In place of calculations or measurements, all entries below give a machine-learned model's estimate of what the named method would yield. Some random noise has been added.

For the Zr-Al pair (Zr$_\text{Si}$–Al$_\text{i}$) in zincblende SiGe (F$\bar{4}$3m, an ordered alloy), we find the surrogate DFT-HSE06 complex binding energy for neutral defects (energy cost of separating the pair) to be 3.1 eV.
Checked the surrogate DFT-HSE06 binding energy of the complex (isolated defects minus complex) for neutral defects for a pair made of an oxygen vacancy and selenium replacing oxygen in B1 magnesia and got 0.14 eV.
The surrogate DFT-HSE06 prediction for the binding energy of the complex for neutral pair from neutral constituents (energy cost of separating the pair) of an As dopant on an O site next to a C dopant on an O site in m-HfO2 is 2.68 eV.
With exchange and correlation described by surrogate DFT-r2SCAN, the segregation energy for an extra Sc atom between lattice sites at the Si(100) face beneath a layer of RhSb (remark: an idealized interface) is about -2.82 eV.
Turning to a manganese–cobalt defect pair (Mnᵢ–Co_{Ge}) in zinc-blende Si₀.₅Ge₀.₅ (F-43m, ordered alloy phase), the surrogate DFT-HSE06 pair binding energy (neutral defects, isolated defects minus complex) amounts to about 2.19 eV.
What does surrogate DFT-HSE06 give for the interstitial trapping energy (energy before capture minus energy after, neutral charge states throughout) of Ge containing the Ta_i defect attached to the Si4V complex? 3.6 eV.
Modelling C on Si's site next to Fe on Si's site in diamond cubic Si (Fd-3m) with surrogate DFT-HSE06, one finds that the binding energy E<sub>b</sub> for neutral pair from neutral constituents (energy released on pairing) is 0.7 eV.
Surrogate DFT-r2SCAN puts the best-site segregation energy for one H atom in an interstitial position at the interface between Ti$_{2}$AlN and Si(110) (remark: an idealized interface) at -1.5 eV.
Property: binding energy Eb (neutral pair from neutral constituents, energy cost of separating the pair); system: an As–W defect pair (As(Ca)–W(i)) in cubic CaF2; surrogate DFT-HSE06 value: about 3.3 eV.
The table lists the surrogate DFT-HSE06 binding energy of the complex (isolated defects minus complex) for neutral defects for a C-on-P substitution complexed with a Zr-on-Ga substitution (C_P–Zr_Ga) in 3C-GaP as 2.4 eV.
Checked the surrogate DFT-r2SCAN relaxed interfacial work of separation for the TiN(001)/SiO$_{2}$(001) (α-cristobalite structure) junction incorporating 0.30 ML of C (remark: not checked against measurements) and got 0.22 J/m2.
The surrogate DFT-r2SCAN number for the relaxed work of separation of Ag(111) on Zr-terminated ZrB$_{2}$(0001) (aluminium diboride type) with C at 0.44 monolayer coverage between them (remark: not checked against measurements) is about 1.9 J/m2.
In the case of AlF$_{3}$(01$\bar{1}$2) (rhombohedral trifluoride type) coated with Pt(111), with an amount of P equivalent to 0.15 ML at the boundary (remark: this method failed a lab check: a work of adhesion's change between two substrates), the relaxed work of separation (cost per unit area of detaching the film, with the impurity on the more favourable face) from surrogate r2SCAN+rVV10 is about 0.3 J/m2.
With exchange and correlation described by surrogate DFT-HSE06, the association energy (isolated defects minus complex) for neutral defects for the N–Au complex (N(O)–Au(i)) in α-quartz germanium(IV) oxide (P3121, trigonal) is about 1.9 eV.
According to surrogate DFT-HSE06, the stepwise interstitial binding energy for diamond-cubic Ge (Fd-3m) containing the Pt interstitial attached to a vacant site bordered by two S in substitutional positions (remark: all defects neutral) equals about 2.3 eV.
